ML estimates for known or invented materials.

Calculations on a dilute Te solute in hexagonal carbon (C) (No. 194) with ML-r2SCAN+rVV10 yield a heat of solution from its element of 7.35 eV.
With ML-r2SCAN meta-GGA, we obtain for tetragonal Ca2AcHg (No. 123) a formation energy of -0.30 eV/atom.
With ML-DD-RSH-CAM, we obtain for a vanadium-on-Y antisite in monoclinic YV3O9 (No. 11) (remark: further charges may be stable) a transition level above valence band (+1/0) of 2.24 eV.
With ML-r2SCAN meta-GGA, we obtain for a TiB2/Si (001) Schottky junction an interface energy of 2.34 J/m².